Estimated by a model fitted to DFT

{"formula": "4H-silicon carbide", "case": "nearest-neighbor F(C)–Pd(C) pair", "xc": "estimated HSE06 hybrid DFT", "remark": "shallow levels aren't counted", "transition level above valence band (+3/+2) [eV]": 0.56}
{"formula": "h-BN", "sg": "P63/mmc", "case": "Al on B's site next to interstitial Fe", "xc": "surrogate HSE06 hybrid DFT", "remark": "shallow levels aren't counted", "transition level above valence band (0/-1) [eV]": 4.56}
{"formula": "HfZrO4", "sg": "Pc", "case": "interstitial F next to interstitial O, an ordered alloy", "xc": "ML-estimated HSE06 hybrid DFT", "remark": "shallow levels aren't counted", "transition level above valence band (+2/+1) [eV]": 0.71}
{"formula": "2H-tungsten diselenide", "sg": "P6₃/mmc, #194", "case": "nearest-neighbor Hf(W)–Hᵢ pair", "xc": "ML-predicted HSE06 hybrid DFT", "remark": "shallow levels aren't counted", "transition level above valence band (0/-1) [eV]": 0.16}
{"formula": "HfO2", "sg": "Pca21", "case": "interstitial H next to interstitial N", "xc": "ML-predicted HSE06 hybrid DFT", "remark": "shallow levels aren't counted", "transition level above valence band (0/-2) [eV]": 4.28}
{"formula": "theta-Al2O3", "sg": "C2/m", "case": "interstitial Ni next to interstitial O", "xc": "ML-HSE06 hybrid DFT", "remark": "shallow levels aren't counted", "transition level above valence band (-1/-2) [eV]": 4.95}
{"formula": "cubic indium oxide", "case": "nearest-neighbor Na(In)–Ti(In) pair", "xc": "ML-predicted HSE06 hybrid DFT", "remark": "shallow levels aren't counted", "transition level above valence band (0/-1) [eV]": 0.73}